FrLa2LiO4 (space group No. 63) was studied in ML-r²SCAN, where its hole mass equals 4.9 m_e.
Within ML-r²SCAN, In2Ti3V (space group No. 164) is found to have a plasma frequency of 1.77 eV.
Within ML-r²SCAN, Ru and Mn on each other's sites in MnRu2 (space group P63/mmc) (charge: 0) is found to have an energy to exchange two nearby atoms of -0.06 eV.
Cd3KRh (space group No. 65) was studied in ML-r²SCAN, where its predicted band gap equals 0.00 eV.
Within ML-HSE, F6H8N2NaY (space group No. 225) is found to have an electronic permittivity of 2.07.
the Au(110)/ML SnSe junction was studied in ML-r2SCAN+rVV10 with HSE06 band edges (remark: this method failed a lab check), where its electron barrier equals 0.79 eV.
A (120)-oriented surface of MgGeP2 (magnesium germanium phosphide) (space group No. 33) was studied in ML-r²SCAN, where its surface energy equals 0.76 J/m2.
Pm-3m KTaO3(100) on Fm-3m CrN(100) was studied in ML-r2SCAN+rVV10 with HSE06 band edges, where its valence offset (film less substrate) equals -2.87 eV.
Within ML-r2SCAN with hybrid band edges, the amorphous Lu0.5Zr0.5O1.5N0.17/ML WSe2 interface (remark: a learned potential made the glass; this method failed a lab check) is found to have an electron barrier of 1.97 eV.
amorphous SiO2/HfO2 with a dipole layer of Nd oxide was studied in ML-r²SCAN (remark: a learned potential made the glass; this method failed a lab check; the HfO2 is largely crystalline), where its threshold shift equals -0.574 V.
the Si(100)–Ni3B interface, with Hf segregated at the interface was studied in ML-r2SCAN with HSE06 band edges (remark: this method failed a lab check), where its electron barrier equals 0.47 eV.
a (001)-oriented As4La2Rh2Tb surface (space group No. 8) was studied in ML-r²SCAN, where its surface energy equals 0.95 J/m2.
a Pm-3m TbMg(110)/P42/mnm SnO2(100) Schottky contact was studied in ML-r2SCAN+rVV10 with HSE06 band edges (remark: this method failed a lab check; 4f levels left out), where its electron barrier equals -0.73 eV.
Within ML-r2SCAN+rVV10, the TaC(100)/ML MoSSe (S side down) junction is found to have a unrelaxed work of separation of 0.82 J/m².
Within ML-DD-r2SCANH with spin-orbit coupling, Mg2P4SiZr (space group No. 82) is found to have a predicted band gap of 1.84 eV.
a (130)-oriented OSiSr surface (space group No. 63) was studied in ML-r²SCAN, where its work function equals 2.79 eV.
Within ML-HSE06 with spin–orbit coupling, the In0.1875Ga0.8125As/Al0.1875Ga0.8125As interface on Al0.125Ga0.875P(001) (remark: this method failed a lab check) is found to have a hole barrier from the first layer into the second of 0.21 eV.
Within ML-HSE06 with spin–orbit coupling, the In0.875Ga0.125P/In0.1875Al0.8125As interface on InAs(110) (remark: this method failed a lab check) is found to have a hole barrier from the first layer into the second of -0.07 eV.
GaIS (space group No. 1) was studied in ML-r²SCAN, where its shear modulus equals 9.7 GPa.
CuZn(110)/MgF2(101) (rutile type) was studied in ML-r2SCAN+rVV10 with HSE06 band edges, where its electron barrier equals 3.25 eV.
Within ML-r²SCAN, Sm2MgS4 (space group Fd-3m) is found to have a formation energy of -2.15 eV/atom.
Within ML-r2SCAN+rVV10, glassy 73.4SiO2-13.3P2O5-13.3Al2O3 (mol%) (remark: a learned potential made the glass) is found to have a formation energy of -2.86 eV/atom.
Within ML-r²SCAN, Sr3NiIn3Si2 (space group P-62m) is found to have a bulk modulus of 52 GPa.
Interstitial O in NiP4O11 (space group P-1) was studied in ML-HSE (remark: further charges may be stable), where its transition level above valence band (+1/0) equals 1.35 eV.
The neutral point defect V_{Te} in Ca2Cd2CeS2Te2 (space group No. 35) (Te-rich conditions) was studied in ML-r²SCAN, where its formation energy equals 3.42 eV.
Within ML-r²SCAN, BaCF2MgO3 (space group No. 176) is found to have a static dielectric constant of 8.9.
Li-doped Pd at 600 K was studied in ML-r²SCAN, where its free energy of segregation to grain boundaries equals -0.02 eV.
Cu5PtTi6 (space group No. 65) was studied in ML-r²SCAN, where its predicted band gap equals 0.00 eV.
a (010)-oriented S4SrZn3 surface (space group No. 31) was studied in ML-r2SCAN+rVV10, where its ionization energy equals 5.51 eV.
A pair of Cu_Sc and Sc_Cu antisite defects in Cu2O5Sc2 (space group No. 33) (charge: 0) was studied in ML-r²SCAN, where its energy to exchange two nearby atoms equals 1.33 eV.
N3Sc4 (space group No. 166) was studied in ML-vdW-DF3-opt2, where its predicted band gap equals 0.00 eV.
an AlRh/amorphous HfSiO4 gate stack was studied in ML-r²SCAN (remark: a learned potential made the glass; this method failed a lab check), where its effective work function equals 4.37 eV.